Note: every value here is a machine-learned estimate of the named method's result; none was calculated or measured. Some random noise has been added.

Based on ML-predicted r2SCAN+rVV10, the relaxed adhesion energy (work per area to split the interface, minimized over which surface keeps the impurity) for Ru(0001) deposited over 9.7e14 Cr atoms per square centimetre on SrO(001) (remark: this method failed a lab check: a work of adhesion's change between two substrates) is estimated at 2.09 J/m^2.
For the interfacial work of separation of the Pb(001)/TaSi<sub>2</sub>(10-11) stack with 8.1 C atoms per square nanometre between the layers (remark: this method has passed no lab check, and failed one on pairs that react), ML-predicted r2SCAN+rVV10 yields 0.5 J/m^2.
For Cu(111) on MoO<sub>2</sub>(-101) with 2/3 ML of F between them (remark: this method has passed no lab check, and failed one on pairs that react), the separation energy per unit area (after relaxation, impurity kept on the side that minimizes the energy) at the ML-predicted r2SCAN+rVV10 level of theory is about 1.89 J/m^2.
With ML-predicted r2SCAN+rVV10, the separation energy per unit area (after relaxation, impurity kept on the side that minimizes the energy) for Zr(0001)/AlF<sub>3</sub>(11-20) with 2.9 atoms of S per square nanometre between film and substrate (remark: this method failed a lab check: a work of adhesion's change between two substrates) is 1.0 J/m^2.
